Machine-learned estimates follow: all values approximate what the named method would give, and none is a calculation or measurement. Some random noise has been added.

At the ML-predicted r2SCAN+rVV10 level, the interfacial work of separation (both surfaces relaxed, impurity retained by the one that binds it more strongly) for the Pt(111)/rhombohedral oxyfluoride-type YOF(0001) interface with S at a dose of 3.5e14 cm^-2 (remark: this method failed a lab check: a work of adhesion's change between two substrates) is about 0.46 J/m².
The short answer is that the ML-predicted r2SCAN dopant segregation energy (positive if the dopant prefers the semiconductor interior to every interface site) for HfGe on SiGe(001) with vanadium at an interstitial site at the interface (remark: an idealized interface) is -2.4 eV.
Evaluating the segregation energy (negative when the best interface site is more stable than a site inside the semiconductor) for an interface between amorphous Hf0.7Ga0.3O1.85 and SiGe3(001) containing F at an interstitial site (remark: an idealized interface; a learned potential made the glass) with ML-predicted r2SCAN gives about -1.00 eV.
Based on ML-predicted r2SCAN, the dopant segregation energy (positive if the dopant prefers the semiconductor interior to every interface site) for the AgZn/Si(111) interface with S occupying one Si site (remark: an idealized interface) is estimated at -2.03 eV.
Method: ML-predicted HSE06; property: attachment energy (one extra neutral interstitial joining a neutral cluster, positive if bound); structure: Ge containing an interstitial Cr atom attached to a monovacancy with three Zn substituted in its first shell; value: 2.21 eV.
The ML-predicted HSE06 prediction for the defect-pair binding energy (all species neutral, positive for attraction) of an extra C atom between lattice sites next to P occupying one B site in cubic BN is 2.6 eV.
Applied to the interface between Au(001) and NiSi(011) (MnP structure) containing P impurities at 1.3e15 cm⁻² (remark: not checked against measurements), ML-predicted r2SCAN gives the interfacial work of separation as 1.01 J/m².
Q: What is the ML-predicted HSE06 pairwise binding energy for interstitial Al paired with Co on the Si sublattice at nearest-neighbour distance in SiGe, ordered as zinc blende (the real alloy is random) (remark: all defects neutral)? A: 2.4 eV.
The ML-predicted HSE06 prediction for the complex binding energy (sum of the two neutral formation energies minus that of the neutral pair) of substitutional Ni on the Si site and a single S interstitial side by side in silicon is 1.51 eV.
What does ML-predicted HSE06 give for the pair stabilization energy (energy saved by combining two neutral defects into a neutral complex) of the H_P substitutional defect and N at an interstitial site side by side in InP? about 3.2 eV.
The table lists the ML-predicted HSE06 defect-pair binding energy for Br occupying one N site and an interstitial C atom on neighbouring sites in β-Si3N4 (remark: all defects neutral) as 6.3 eV.
In this work, the segregation energy per dopant atom for a single W interstitial at the junction of Ru2Si and Ge(111) (remark: an idealized interface) at the ML-predicted r2SCAN level is -4.0 eV.
ML-predicted HSE06 binding energy (cost of moving the two defects far apart, all species neutral) for interstitial N and a single Pd atom replacing Ce in adjacent positions in the fluorite CeO2 lattice: about 1.8 eV.
